Fm-3m Cu(100) on P63/mmc BaNiO3(10-10) was studied in ML-r2SCAN+rVV10 with HSE06 band edges (remark: this method failed a lab check), where its barrier height Φ_Bn equals 0.60 eV. Within ML-r2SCAN+rVV10, P21/m ZrS3(001) on R-3m Ba3Nb2O8(0001) (remark: this method failed a lab check) is found to have a work of separation of 0.27 J m⁻². La7AlMo8O32 (space group P1) was studied in ML-r2SCAN, where its bulk modulus K equals 115 GPa. Within ML-r2SCAN+rVV10 with HSE06 band edges, Te(10-10) (P3121) on top of CuGaSe2(103) (I-42d), lattice match 2 is found to have a ΔE_v (Te relative to CuGaSe2) of 0.49 eV. Ra2SrMo3S12 (space group C2/m) was studied in ML-r2SCAN+D4, where its predicted band gap equals 1.60 eV. the 4H-SiC(000-1)–Hf2Si interface was studied in ML-r2SCAN with HSE06 band edges (remark: this method failed a lab check), where its barrier height Φ_Bn equals 1.05 eV. Within ML-r2SCAN+rVV10, P-3m1 HfS2(0001) on P31c Ge3N4(10-10) (remark: this method failed a lab check) is found to have a work of separation of 0.52 J m⁻². The (001) surface plane of LiAgCu2I4 (space group I-42m) was studied in ML-r2SCAN+rVV10, where its IP equals 5.52 eV.